## monoclinic C6NiSr4Te (C2, no. 5)
ML-r2SCAN meta-GGA results
remark: without LO-TO splitting
maximum zone-center phonon frequency (no LO-TO splitting): 1810 cm^-1

## rhombohedral Ge7MgSn6Te14 (R3, no. 146)
ML-r2SCAN+rVV10 results
remark: without LO-TO splitting
maximum zone-center phonon frequency (no LO-TO splitting): 177 cm^-1

## trigonal FeO4Rb2Ti (P3m1, no. 156)
ML-r2SCAN+U results
remark: without LO-TO splitting
maximum zone-center phonon frequency (no LO-TO splitting): 756 cm^-1

## LiBa2BiTe (C2)
ML-r2SCAN+rVV10 results
remark: without LO-TO splitting
maximum zone-center phonon frequency (no LO-TO splitting): 292 cm^-1

## rhombohedral In2Mg3Se6 (R3, no. 146)
ML-r2SCAN+rVV10 results
remark: without LO-TO splitting
maximum zone-center phonon frequency (no LO-TO splitting): 319 cm^-1

## orthorhombic Cd2Li3NbO6 (Fddd, no. 70)
ML-r2SCAN meta-GGA results
remark: without LO-TO splitting
maximum zone-center phonon frequency (no LO-TO splitting): 693 cm^-1

## tetragonal BaBrCl2F3Ra2 (I4mm, no. 107)
ML-r2SCAN meta-GGA results
remark: without LO-TO splitting
maximum zone-center phonon frequency (no LO-TO splitting): 280 cm^-1

## orthorhombic Cu2HgNdS2Se2 (Pmc21, no. 26)
ML-r2SCAN meta-GGA results
remark: without LO-TO splitting
maximum zone-center phonon frequency (no LO-TO splitting): 312 cm^-1

## Li2SeO3 (C2/c)
ML-r2SCAN+rVV10 results
remark: without LO-TO splitting
maximum zone-center phonon frequency (no LO-TO splitting): 861 cm^-1

## cubic HfO6Te2 (Pa-3, no. 205)
ML-r2SCAN+rVV10 results
remark: without LO-TO splitting
maximum zone-center phonon frequency (no LO-TO splitting): 887 cm^-1

## triclinic O10Si2SnSr2Zr (P-1, no. 2)
ML-r2SCAN meta-GGA results
remark: without LO-TO splitting
maximum zone-center phonon frequency (no LO-TO splitting): 973 cm^-1

## hexagonal CsRb2S4Ta (P63mc, no. 186)
ML-r2SCAN+rVV10 results
remark: without LO-TO splitting
maximum zone-center phonon frequency (no LO-TO splitting): 449 cm^-1

## monoclinic AlGaSe3 (C2/m, no. 12)
ML-r2SCAN+rVV10 results
remark: without LO-TO splitting
maximum zone-center phonon frequency (no LO-TO splitting): 401 cm^-1

## monoclinic Cu3Ni2O6Ta (C2/m, no. 12)
ML-r2SCAN meta-GGA results
remark: without LO-TO splitting
maximum zone-center phonon frequency (no LO-TO splitting): 774 cm^-1

## tetragonal AgCl2Rb (P4/nmm, no. 129)
ML-r2SCAN+rVV10 results
remark: without LO-TO splitting
maximum zone-center phonon frequency (no LO-TO splitting): 227 cm^-1

## hexagonal GdK3O7Si2 (P63/mcm, no. 193)
ML-r2SCAN meta-GGA results
remark: without LO-TO splitting
maximum zone-center phonon frequency (no LO-TO splitting): 1078 cm^-1